Estimated by a model fitted to DFT

At the estimated r2SCAN+rVV10 level, cubic Au(110)/cubic Sr₃BiN(110) (remark: this method failed a lab check: work of separation) shows a work of separation of 1.82 J/m².
At the estimated r2SCAN+rVV10 level, cubic Pd₁₃Te₃(111)/rhombohedral Bi₂Te₂Se(0001) (remark: this method failed a lab check: work of separation) shows a work of separation of 1.47 J/m².
According to estimated r2SCAN+rVV10, cubic Pt(111)/tetragonal Fe₂B(211) has a work of separation of 4.78 J/m².
According to estimated r2SCAN+rVV10, hexagonal LaGa₂(0001)/orthorhombic SnWO₄(010) (remark: this method failed a lab check: work of separation) has a work of separation of 2.07 J/m².
At the estimated r2SCAN+rVV10 level, Cd(0001)/α-cristobalite-structured SiO₂(111) (remark: this method failed a lab check: a work of adhesion's change between two substrates) shows a work of separation of 0.38 J/m².
At the estimated r2SCAN+rVV10 level, Pb(111)/MgTiO₃(101̄4) (remark: this method failed a lab check: a work of adhesion's change between two substrates) shows a work of separation of 0.46 J/m².
At the estimated r2SCAN+rVV10 level, hexagonal YCu₅(112̄1)/rhombohedral RhF₃(0001) (remark: this method failed a lab check: work of separation) shows a work of separation of 4.11 J/m².
At the estimated r2SCAN+rVV10 level, P6222 NbSi2(0001) on P4/mmm NbIr(101) shows a work of separation of 4.69 J/m².